These calculated values have been blurred a little, so none is exact

{"compound": "beta-gallium(III) oxide", "space_group": "No. 12", "system": "magnesium incorporated on the gallium sublattice next to a gallium vacancy defect", "method": "approximate HSE", "remark": "Mg_Ga–v_Ga can rearrange into a lower defect; v_Ga can rearrange into a lower defect", "binding energy (positive if they attract) (Mg_Ga(-1) + v_Ga(-1) → Mg_Ga–v_Ga(-2)) [eV]": -0.82}
{"compound": "zinc-blende gallium arsenide", "system": "beryllium incorporated on the gallium sublattice next to a gallium-on-arsenic antisite defect", "method": "approximate HSE", "transition level below conduction band (-1/-2) [eV]": -0.36}
{"compound": "zircon-type hafnium silicate", "space_group": "No. 141", "system": "interstitial molybdenum (Mo_i) diffusion, +2 charge state, unpaired electrons: 2", "method": "approximate r²SCAN", "migration barrier (along [0 0 1]) [eV]": 1.05}
{"compound": "diamond cubic silicon", "space_group": "No. 227", "system": "gold at a substitutional site next to tin at a substitutional site", "method": "approximate HSE", "binding energy (positive if they attract) (Au_Si(-1) + Sn_Si(0) → Au_Si–Sn_Si(-1)) [eV]": 0.09}
{"compound": "LaAlO3", "space_group": "R-3c", "system": "Hf migration by the interstitial mechanism, rhombohedral, charge +4", "method": "approximate r²SCAN", "remark": "In r2SCAN a form with the displaced host atom further from the guest, or the host further rearranged, lies up to 0.5 eV below the lowest compact form", "migration barrier (in all three dimensions) [eV]": 3.05}
{"compound": "monoclinic zirconium dioxide", "system": "calcium incorporated on the zirconium sublattice next to titanium incorporated on the zirconium sublattice", "method": "approximate HSE", "remark": "the host may rearrange around Ca_Zr–Ti_Zr(0)", "transition level above valence band (0/-2) [eV]": 1.86}
{"compound": "ordered Hf0.5Zr0.5O2", "space_group": "No. 7", "system": "lanthanum incorporated on the zirconium sublattice next to interstitial hydrogen, an ordered alloy", "method": "approximate HSE", "transition level above valence band (+1/0) [eV]": 0.84}
{"compound": "hexagonal boron nitride", "space_group": "No. 194", "system": "interstitial arsenic (As_i) diffusion, +1 charge state, unpaired electrons: 2", "method": "approximate r²SCAN", "migration barrier (within the (0 0 1) plane) [eV]": 0.01}
{"compound": "hafnia", "space_group": "No. 29", "system": "aluminum incorporated on the hafnium sublattice next to magnesium incorporated on the hafnium sublattice", "method": "approximate HSE", "remark": "the host may rearrange around Al_Hf–Mg_Hf(-1)", "transition level above valence band (-1/-3) [eV]": 1.47}
{"compound": "wurtzite AlN", "space_group": "P63mc", "system": "Li on Al's site next to interstitial H", "method": "approximate HSE", "transition level above valence band (0/-1) [eV]": 1.08}
{"compound": "α-quartz germania", "space_group": "No. 152", "system": "interstitial zirconium (Zr_i) diffusion, +4 charge state", "method": "approximate r²SCAN", "migration barrier (along [0 0 1]) [eV]": 1.08}
{"compound": "cubic yttria", "space_group": "No. 206", "system": "oxygen divacancy", "method": "approximate HSE", "remark": "at or just beyond a band edge in HSE06", "transition level above valence band (-1/-3) [eV]": 6.16}
{"compound": "wurtzite gallium nitride", "system": "carbon incorporated on the gallium sublattice next to a native nitrogen interstitial", "method": "approximate HSE", "transition level below conduction band (+2/+1) [eV]": 1.89}
{"compound": "zinc-blende silicon carbide", "system": "carbon-on-silicon antisite defect next to a silicon vacancy defect", "method": "approximate HSE", "remark": "C_Si–v_Si(+1) can rearrange into a lower defect; C_Si–v_Si can rearrange into a lower defect", "transition level above valence band (+1/0) [eV]": 0.5}
{"compound": "zircon-type ZrSiO4", "space_group": "No. 141", "system": "interstitial phosphorus (P_i) diffusion, -1 charge state", "method": "approximate r²SCAN", "migration barrier (along [0 0 1]) [eV]": 0.34}
{"compound": "CaF2", "space_group": "Fm-3m", "system": "vacancy of Ca next to interstitial F", "method": "approximate HSE", "remark": "the host may rearrange around v_Ca–F_i(+1)", "transition level above valence band (+1/0) [eV]": 1.3}
{"compound": "α-Al2O3", "space_group": "R-3c", "system": "Ca on Al's site next to Ti on Al's site", "method": "approximate HSE", "binding energy (positive if they attract) (between neutral defects) [eV]": 3.9}
{"compound": "beta-silicon nitride", "system": "carbon incorporated on the silicon sublattice next to phosphorus incorporated on the silicon sublattice", "method": "approximate HSE", "transition level above valence band (+1/0) [eV]": 3.22}
{"compound": "B1 magnesium oxide", "system": "nitrogen incorporated on the oxygen sublattice next to titanium incorporated on the magnesium sublattice", "method": "approximate HSE", "binding energy (positive if they attract) (N_O(-1) + Ti_Mg(+1) → N_O–Ti_Mg(0)) [eV]": 1.42}
{"compound": "tungstenite (tungsten disulfide)", "space_group": "No. 194", "system": "carbon incorporated on the sulfur sublattice next to interstitial hydrogen", "method": "approximate HSE", "binding energy (positive if they attract) (C_S(-1) + H_i(0) → C_S–H_i(-1)) [eV]": 4.09}
{"compound": "alpha-quartz silica", "space_group": "No. 154", "system": "aluminum incorporated on the silicon sublattice next to carbon incorporated on the oxygen sublattice", "method": "approximate HSE", "remark": "Al_Si–C_O(0) has rearranged away from the named sites", "binding energy (positive if they attract) (between neutral defects) [eV]": 2.79}
{"compound": "IGZO", "space_group": "No. 10", "system": "tin incorporated on the indium sublattice next to interstitial hydrogen, an ordered alloy", "method": "approximate HSE", "binding energy (positive if they attract) (Fermi level at the valence band's top) [eV]": -0.17}
{"compound": "C", "space_group": "Fd-3m", "system": "Ge on C's site next to Mg on C's site", "method": "approximate HSE", "transition level above valence band (-1/-2) [eV]": 4.79}
{"compound": "zinc-blende boron arsenide", "space_group": "No. 216", "system": "interstitial palladium (Pd_i) diffusion, neutral", "method": "approximate HSE", "migration barrier (in all three dimensions) [eV]": 0.97}